1. amorphous Fe78Ta12B10 alloy: ML-r2SCAN (remark: a learned potential made the glass; the modulus is about 15% above a fully relaxed glass's) Young's modulus (Y) 155 GPa
2. a-La2O3-TiO2-ZrO2 (36.4 mol% TiO2 and 23.8 mol% ZrO2, balance La2O3): ML-r²SCAN+rVV10 (remark: a learned potential made the glass) Young's modulus (Y) 95 GPa
3. a-Si0.65Al0.35O1.24N0.39: ML-r²SCAN+rVV10 (remark: a learned potential made the glass) Young's modulus (Y) 127 GPa
4. amorphous Sn51Zr37Zn12 oxide: ML-r²SCAN+rVV10 (remark: a learned potential made the glass) Young's modulus (Y) 128 GPa
5. amorphous Si69Y24La7 oxynitride with 17% N: ML-r²SCAN+rVV10 (remark: a learned potential made the glass) Young's modulus (Y) 97 GPa
6. amorphous Lu2O3/BaO-doped HfO2 (14.3 mol% Lu2O3 and 6.9 mol% BaO): ML-r²SCAN+rVV10 (remark: a learned potential made the glass) Young's modulus (Y) 129 GPa
7. amorphous Co63Zr16Fe16B5 alloy: ML-r2SCAN (remark: a learned potential made the glass; the modulus is about 15% above a fully relaxed glass's) Young's modulus (Y) 137 GPa
8. amorphous Ge93Y7 oxide: ML-r²SCAN+rVV10 (remark: a learned potential made the glass) Young's modulus (Y) 49.3 GPa
9. amorphous Zr58N14B18C10 at 2.261 g/cm³: ML-r²SCAN+rVV10 (remark: a learned potential made the glass) Young's modulus (Y) 152 GPa
10. a-SiO2-Ta2O5-ZrO2 (28.2 mol% ZrO2 and 17.6 mol% Ta2O5, balance SiO2): ML-r²SCAN+rVV10 (remark: a learned potential made the glass) Young's modulus (Y) 77 GPa
11. amorphous Zr42Ta30Sc28 oxide: ML-r²SCAN+rVV10 (remark: a learned potential made the glass) Young's modulus (Y) 125 GPa
12. a-Ge43Se36Sb21: ML-r²SCAN+rVV10 (remark: a learned potential made the glass) Young's modulus (Y) 35.2 GPa
13. a-Ga0.92Al0.08O1.5: ML-r²SCAN+rVV10 (remark: a learned potential made the glass) Young's modulus (Y) 120 GPa
14. a-C86Ta14 (density 2.062 g/cm³): ML-r²SCAN+rVV10 (remark: a learned potential made the glass) Young's modulus (Y) 207 GPa
15. a-B0.34C0.33N0.29H0.04 (density 2.925 g/cm³): ML-r²SCAN+rVV10 (remark: a learned potential made the glass) Young's modulus (Y) 486 GPa
16. a-As44In30Se26: ML-r²SCAN+rVV10 (remark: a learned potential made the glass) Young's modulus (Y) 37.4 GPa
17. a-ZnO-Ga2O3-SnO2 (15.6 mol% Ga2O3 and 11.6 mol% SnO2, balance ZnO): ML-r²SCAN+rVV10 (remark: a learned potential made the glass) Young's modulus (Y) 101 GPa
18. a-N76Y19Fe5: ML-r2SCAN (remark: a learned potential made the glass; the modulus is about 15% above a fully relaxed glass's) Young's modulus (Y) 74 GPa
19. amorphous Ta65Si23Nb12 oxide: ML-r²SCAN+rVV10 (remark: a learned potential made the glass) Young's modulus (Y) 81 GPa
20. amorphous Mo59Zr41 alloy: ML-r2SCAN (remark: a learned potential made the glass; the modulus is about 15% above a fully relaxed glass's) Young's modulus (Y) 99 GPa
21. a-Te62Sb23Sn15: ML-r²SCAN+rVV10 (remark: a learned potential made the glass) Young's modulus (Y) 22.4 GPa
22. a-HfO2-Sc2O3 (31.6 mol% Sc2O3, balance HfO2): ML-r²SCAN+rVV10 (remark: a learned potential made the glass) Young's modulus (Y) 145 GPa
23. a-Se62Al25Te13: ML-r²SCAN+rVV10 (remark: a learned potential made the glass) Young's modulus (Y) 23.0 GPa
24. amorphous Cu64B17Pd12Zr7: ML-r2SCAN (remark: a learned potential made the glass; the modulus is about 15% above a fully relaxed glass's) Young's modulus (Y) 102 GPa